HfAg2O3 in P212121 | ML-r²SCAN+U and HSE06 | static relative permittivity 14
ZnO-B2O3-SiO2 glass (molar ratio 70.3:21.2:8.5) | ML-r2SCAN (remark: a learned potential made the glass) | static dielectric constant ε0 9
AgYBaSe3 in Cmcm, substitutional Sc on the Ba site (ScBa) | ML-HSE06 (remark: further charges may be stable) | E(−1/0) - E_VBM 1.9 eV
PtZrSc2 in Cmcm | ML-r2SCAN | free-carrier plasma frequency 2.7 eV
P42/mnm MgF2(101) on Pm-3m LaAlO3(110) | ML-r²SCAN+rVV10 with HSE06 band edges | band offset VBM(MgF2) − VBM(LaAlO3) -2.8 eV
YSi deposited on Ge (111) | ML-r²SCAN with HSE06 band edges (remark: this method failed a lab check) | n-type barrier height 0.5 eV
TiCu deposited on AlGaN2 (10-10) | ML-r²SCAN with HSE06 band edges (remark: this method failed a lab check) | n-type barrier height 1.3 eV
film of Os (0001) on B-terminated AlB2 (10−14) | ML-r²SCAN+rVV10 (remark: this method failed a lab check) | work of separation W_sep 4.0 J m-2
MnMg5S6 in C2/m | ML-r²SCAN+rVV10 | conduction-band effective mass 1.5 m0
HfLaSbO6 in R-3m, Sb_La + La_Sb antisite pair, charge: 0 | ML-r2SCAN | formation energy of a pair of neighbouring anti-site defects 4.0 eV
Hf4C3S in R-3m | ML-vdW-DF3-opt2 | E_f -1.2 eV per atom
I4/mmm Ca4P2O (001) covered by Pna21 MgGeN2 (100), coincidence cell 2 | ML-r²SCAN+rVV10 with HSE06 band edges | band offset VBM(MgGeN2) − VBM(Ca4P2O) -1.5 eV
Re3Ta6Sc3Sb3C5 in Immm | ML-r2SCAN | free-carrier plasma frequency 2.8 eV
Pt5Ba in P6/mmm, neutral vacant Pt site (VPt), Pt-rich | ML-PBEsol | formation energy 1.1 eV
La0.47Si0.37Hf0.16O1.22N0.36 glass | ML-r²SCAN+rVV10 (remark: a learned potential made the glass) | formation energy -3.0 eV per atom
ScBi7Sb8O32(102) surface in C2 | ML-r2SCAN | E_surf 1.0 J m-2
VIr3 on GaAs(110) | ML-r²SCAN with HSE06 band edges (remark: this method failed a lab check) | n-type barrier height 0.5 eV
ZrNi4B4Mo in C2/m | ML-r2SCAN | predicted band gap Eg 0.0 eV
Rb3TlIn2O6 in C2/m, N on O's site | ML-r²SCAN with HSE06 band edges (remark: further charges may be stable) | E(−1/0) - E_VBM 1.8 eV
WTi4C2 in R-3m | ML-r2SCAN | E_f -0.6 eV per atom
MoVKO6 in Cmcm | ML-HSE06 | predicted band gap Eg 3.6 eV
Ti4SnO10 in P-3m1 | ML-r²SCAN+rVV10 | E_f -3.0 eV per atom
non-crystalline Al0.73Si0.27O1.189N0.297 | ML-r²SCAN+rVV10 (remark: a learned potential made the glass) | elastic modulus 157 GPa
La0.47Zr0.37Si0.16O0.71N0.71 glass | ML-r²SCAN with HSE06's shift (remark: a learned potential made the glass; this method failed a lab check) | predicted optical band gap (Tauc) 3.2 eV
Ga8In6S23 in P21 | ML-HSE06 | predicted band gap Eg 2.5 eV
La2O6C4 in C2/m | ML-r²SCAN+rVV10 | bulk modulus B0 85 GPa
PdHf11O24 in P1, O migration by the vacancy mechanism, charge: -2, path: the easiest | ML-r²SCAN on a learned potential's paths | E_mig 1.0 eV
Fmmm Rb2P3(011) on Pnma CaSc2O4(001) | ML-r²SCAN+rVV10 with HSE06 band edges | band offset VBM(Rb2P3) − VBM(CaSc2O4) 3.0 eV
Al3Zn2CdF15 in P-1, Cd and Al on each other's sites, charge: 0 | ML-r2SCAN | formation energy of a pair of neighbouring anti-site defects 2.0 eV
Ag3KGeSeS3 in Pbcm | ML-r2SCAN | static relative permittivity 11
Zn2HfSc(0001) surface in R-3m | an ML model of the study of adsorption in HSE06+D4 (starting from r²SCAN's structures) | OH adsorption energy (HSE06+D4) -2.3 eV
film of P21/c Ca3WO6 (010) on Pna21 MgGeN2 (010) | ML-r²SCAN+rVV10 (remark: this method failed a lab check) | work of separation W_sep 2.3 J m-2